{"formula": "In0.75Al0.25As/In0.1875Al0.8125As0.6875Sb0.3125 on GaSb(001)", "xc": "ML-HSE06 + spin-orbit coupling", "remark": "this method failed a lab check", "valence band offset ΔEv (positive if lower in In0.1875Al0.8125As0.6875Sb0.3125) [eV]": -0.09}
{"formula": "zinc telluride/In0.3125Al0.6875P interface on a (110) Hg0.5Mg0.5Se substrate", "xc": "ML-HSE06 + spin-orbit coupling", "remark": "this method failed a lab check", "valence band offset ΔEv (positive if lower in In0.3125Al0.6875P) [eV]": 0.41}